Machine-learning estimates, not calculations

* CaS(100) on top of PbSe(100): ML-estimated r2SCAN+rVV10 work of separation per unit area 0.4 J m⁻²
* HfRu(100) on top of Mg2PN3(100): ML-estimated r2SCAN+rVV10 (remark: this method failed a lab check: work of separation) work of separation per unit area 2.3 J m⁻²
* Ag(110) on top of TiRu(111): ML-estimated r2SCAN+rVV10 work of separation per unit area 2.9 J m⁻²
* SiC2N4(111) on top of BeO(0001)A: ML-estimated r2SCAN+rVV10 work of separation per unit area 1.2 J m⁻²
* Sn(110) on top of ZrS2(0001): ML-estimated r2SCAN+rVV10 (remark: this method failed a lab check: work of separation) work of separation per unit area 0.4 J m⁻²
* ZrTe3(001) on top of BeF2(10-11): ML-estimated r2SCAN+rVV10 (remark: this method failed a lab check: work of separation) work of separation per unit area 0.2 J m⁻²
* P63/mmc Nb2GaC(0001) on Fm-3m Al(110): ML-estimated r2SCAN+rVV10 work of separation per unit area 3.7 J m⁻²
* RuSi(110) on top of HgCdTe2(112) [zincblende (110)]: ML-estimated r2SCAN+rVV10 work of separation per unit area 1.5 J m⁻²
* Sn(110) on top of SnO2(110): ML-estimated r2SCAN+rVV10 (remark: this method failed a lab check: work of separation) work of separation per unit area 1.3 J m⁻²
* HoTe(100) on top of CaHI(001): ML-estimated r2SCAN+rVV10 (remark: this method failed a lab check: work of separation) work of separation per unit area 0.2 J m⁻²
* P63/mmc Co(10-10) on P63mc AlN(11-20): ML-estimated r2SCAN+rVV10 (remark: this method failed a lab check: work of separation) work of separation per unit area 2.2 J m⁻²
* P63/mmc Os(10-10) on Aem2 Bi2TeO5(100): ML-estimated r2SCAN+rVV10 (remark: this method failed a lab check: work of separation) work of separation per unit area 1.4 J m⁻²
* K(100) on top of Cs(100): ML-estimated r2SCAN+rVV10 work of separation per unit area 0.2 J m⁻²
* Cr3C2(101) on top of CuInSe2(110): ML-estimated r2SCAN+rVV10 (remark: this method failed a lab check: work of separation) work of separation per unit area 2.3 J m⁻²
* NbP(101) on top of Ti3InN(111): ML-estimated r2SCAN+rVV10 work of separation per unit area 3.5 J m⁻²
* I4/mcm AgAuF4(101) on I-42d CuGaSe2(101): ML-estimated r2SCAN+rVV10 work of separation per unit area 0.9 J m⁻²